Estimates for ideal, clean interfaces

surrogate r²SCAN+rVV10 gives R-3 Mo3Te4(10-11) on Im-3m Ra(110) a work of separation of 1.4 J/m².

surrogate r²SCAN+rVV10 gives cubic TiC(100) covered by cubic TiTc(110) a work of separation of 4 J/m².

surrogate r²SCAN+rVV10 predicts that cubic YN(100) covered by tetragonal CuBS₂(110) has a work of separation of 0.7 J/m².

surrogate r²SCAN+rVV10 gives orthorhombic BiNbO₄(110) covered by tetragonal MoO₂(100) (remark: this method failed a lab check: work of separation) a work of separation of 1.6 J/m².

surrogate r²SCAN+rVV10 predicts that Pm-3m HfIr3(110) on Pm-3m CuAu3(100) has a work of separation of 4 J/m².

surrogate r²SCAN+rVV10 gives Fd-3m Si(111) on Imma Ca3GeO(121) a work of separation of 1.9 J/m².

surrogate r²SCAN+rVV10 predicts that Pm-3m CuAu3(110) on P-4m2 Si3Ge(112) [diamond structure (110)] (remark: this method failed a lab check: work of separation) has a work of separation of 2.7 J/m².

surrogate r²SCAN+rVV10 gives the Rh(111)/scheelite-type PbWO₄(101) interface (remark: this method failed a lab check: a work of adhesion's change between two substrates) a work of separation of 0.8 J/m².